Surrogate-model predictions

Within ML-r2SCAN+rVV10, a film of Hf$_2$Si(001) on TiN(100) is found to have a W$_{sep}$ of 3.4 J/m2. Within ML-r2SCAN+rVV10, a film of Ni$_2$Ge(100) on Ti$_3$Ge(110) is found to have a W$_{sep}$ of 3.2 J/m2. R-3m KErS2(10-14) on Pm-3m CsPbCl3(110) was studied in ML-r2SCAN+rVV10, where its W$_{sep}$ equals 0.4 J/m2. Pm-3m MgPd(100) on P213 ZrOS(100) was studied in ML-r2SCAN+rVV10 (remark: this method failed a lab check: work of separation), where its W$_{sep}$ equals 1.6 J/m2.